Estimated by a model fitted to DFT

{"formula": "cubic Y2O3", "sg": "Ia-3", "case": "nearest-neighbour configuration of Lu on the Y sublattice and the Hf_Y substitutional defect", "xc": "estimated HSE06", "pair binding energy (Hf_Y(-1) + Lu_Y(0) → Hf_Y–Lu_Y(-1)) [eV]": 0.16}
{"formula": "low quartz (SiO2)", "case": "F_O-Sc_Si complex", "xc": "ML-estimated HSE06", "binding energy for all-neutral constituents [eV]": 6.53}
{"formula": "In0.5Ga0.5As, with In and Ga in alternate (001) planes (the real alloy is mostly random)", "case": "nearest-neighbour pair of an extra H atom between lattice sites and Mg at a site normally held by In", "xc": "ML-estimated HSE06", "pair binding energy for a Fermi level at mid-gap [eV]": 0.54}
{"formula": "wurtzite GaN", "sg": "P63mc", "case": "Li at an interstitial site and interstitial Mn side by side", "xc": "surrogate HSE06", "remark": "shallow levels aren't counted", "energy of the +1/0 transition above the valence band top [eV]": 3.18}
{"formula": "4H-SiC", "sg": "P63mc", "case": "one Pd atom in place of a host C atom with Ga substituting for Si as its nearest neighbour", "xc": "ML-HSE06", "remark": "shallow levels aren't counted", "depth of the +3/+2 level below the CBM [eV]": 2.99}
{"formula": "diamond cubic Si", "sg": "Fd-3m", "case": "V_Si vacancy next to a Cu interstitial", "xc": "ML-predicted HSE06", "binding energy (positive if they attract) (Fermi level at the conduction band's bottom) [eV]": 1.92}
{"formula": "C-type Sc2O3", "case": "Cl_i interstitial next to a sodium atom at an interstitial site", "xc": "ML-HSE06", "remark": "shallow levels aren't counted", "0/-2 ionization level above the VBM [eV]": 5.69}
{"formula": "quartz-type GeO2", "case": "complex of a Cu_i interstitial and a Ni atom at an interstitial site", "xc": "estimated HSE06", "remark": "shallow levels aren't counted", "transition level below conduction band (+3/+2) [eV]": 3.86}
{"formula": "YF3", "sg": "Pnma", "case": "chromium migration by the interstitial mechanism, orthorhombic, charge +2", "xc": "ML-predicted HSE06", "migration barrier [eV]": 1.57}
{"formula": "β-Si3N4", "sg": "P63/m", "case": "As_N-V_Si pair", "xc": "surrogate HSE06", "remark": "shallow levels aren't counted", "energy of the -1/-2 transition above the valence band top [eV]": 2.7}
{"formula": "2H-aluminium nitride", "case": "vanadium at an interstitial site paired with N-site S", "xc": "estimated HSE06", "remark": "shallow levels aren't counted", "charge-state transition level (4+/3+) referenced to the VBM [eV]": 1.17}
{"formula": "wurtzite BeO", "case": "Ca on Be's site next to interstitial H", "xc": "surrogate HSE06", "remark": "shallow levels aren't counted", "thermodynamic +1/-1 level above the valence band [eV]": 5.51}
{"formula": "Hf0.5Zr0.5O2 in hafnia's polar orthorhombic form, with Hf and Zr in alternate (001) planes", "case": "Mn_Zr-Sr_Hf complex", "xc": "surrogate HSE06", "remark": "shallow levels aren't counted", "E(-4/-5) − E_VBM [eV]": 4.94}
{"formula": "Pt", "case": "F atom at an interstitial site, fcc", "xc": "ML-r2SCAN", "migration energy [eV]": 1.16}
{"formula": "monoclinic ZrO2", "case": "substitutional Ca on the Zr sublattice next to an O interstitial", "xc": "ML-HSE06", "remark": "shallow levels aren't counted", "transition level above valence band (-2/-4) [eV]": 2.89}
{"formula": "hexagonal La2O3", "sg": "P-3m1", "case": "Ba substituting for La as a nearest neighbour of Ni occupying one La site", "xc": "surrogate HSE06", "binding energy (positive if they attract) (Fermi level at mid-gap) [eV]": 0.16}
{"formula": "CaF2", "sg": "Fm-3m", "case": "K_i-O_i pair", "xc": "surrogate HSE06", "equilibrium binding energy at mid-gap [eV]": 1.26}
{"formula": "GaP", "case": "diffusing Mo interstitials in charge state +2, zinc-blende", "xc": "surrogate HSE06", "hopping barrier for long-range diffusion [eV]": 1.43}
{"formula": "h-BN", "sg": "P63/mmc", "case": "substitutional Br on the N sublattice next to a V_B vacancy", "xc": "ML-estimated HSE06", "reaction energy gain for Br_N(+2) + v_B(-1) → Br_N–v_B(+1) [eV]": 6.1}
{"formula": "baddeleyite-type HfO2", "case": "nearest-neighbor pair of a Fe_i interstitial and Si on the Hf site", "xc": "ML-HSE06", "remark": "shallow levels aren't counted", "energy of the -1/-2 transition below the conduction band bottom [eV]": 0.66}
{"formula": "2H-MoS2", "case": "Fe substituting for Mo in the first coordination shell of Li at a site normally held by Mo", "xc": "ML-predicted HSE06", "remark": "shallow levels aren't counted", "ε(-2/-3) measured down from the conduction band edge [eV]": 0.29}
{"formula": "rhombohedral YOF", "case": "+2 state of Cr atom at an interstitial site", "xc": "estimated r2SCAN", "long-range migration barrier [eV]": 1.73}
{"formula": "rhombohedral LaAlO3", "case": "diffusing B interstitials in the -1 charge state", "xc": "surrogate r2SCAN", "activation energy for migration [eV]": 1.85}
{"formula": "GaSb", "case": "diffusing Pd interstitials in charge state +1, zinc-blende", "xc": "estimated HSE06", "hopping barrier for long-range diffusion [eV]": 0.27}
{"formula": "anatase TiO2", "sg": "I41/amd", "case": "Nb substituting for Ti and the Hf_Ti substitutional defect side by side", "xc": "estimated HSE06", "complex binding energy for total charge +1 [eV]": -0.05}
{"formula": "AlAs", "sg": "F-43m", "case": "Cl on As moving with a neighbouring V_As carrying total charge +3, zinc-blende", "xc": "estimated HSE06", "hopping barrier for long-range diffusion [eV]": 2.44}
{"formula": "α-Al2O3", "sg": "R-3c", "case": "Be at a site normally held by Al and the O_i defect side by side", "xc": "ML-HSE06", "fixed-charge binding energy (q = 0) [eV]": 1.55}
{"formula": "wurtzite ZnO", "case": "F_O substitutional defect adjacent to one As atom in place of a host O atom", "xc": "surrogate HSE06", "pair binding energy (As_O(0) + F_O(+1) → As_O–F_O(+1)) [eV]": 0.21}
{"formula": "zinc-blende CdTe", "case": "Br occupying one Te site and Sr substituting for Cd on neighbouring sites", "xc": "ML-estimated HSE06", "E_B (neutral) [eV]": 0.34}
{"formula": "zinc-blende GaAs", "case": "one In atom in place of a host Ga atom directly beside As occupying one Ga site", "xc": "surrogate HSE06", "binding energy for E_F pinned at the valence band's top [eV]": 0.01}
{"formula": "ZnTe", "sg": "F-43m", "case": "interstitial Mn diffusion, zinc-blende, charge 0", "xc": "ML-predicted r2SCAN", "long-range migration barrier [eV]": 0.47}
{"formula": "C", "sg": "Fd-3m", "case": "complex of a scandium atom occupying a carbon site and a silicon atom occupying a carbon site", "xc": "ML-predicted HSE06", "remark": "shallow levels aren't counted", "transition level above valence band (0/-1) [eV]": 3.43}